Estimated by a model fitted to DFT

| compound | method | remark | work of separation per unit area [J/m²] |
|---|---|---|---|
| BAs(111)B [F-43m]/La₂Pd₂O₅(100) [P4₂/m] interface | ML-estimated r²SCAN+rVV10 | - | 1.8 |
| Hf(0001) [P6₃/mmc]/Nb₃Te(100) [Pm-3n] interface | ML-estimated r²SCAN+rVV10 | - | 4 |
| Fm-3m Au(111) on R-3m MgAl2Se4(0001) | ML-estimated r²SCAN+rVV10 | this method failed a lab check: work of separation | 0.4 |
| HoRh(111) [Pm-3m]/AlAs(111)B [F-43m] interface | ML-estimated r²SCAN+rVV10 | this method failed a lab check: work of separation | 2.8 |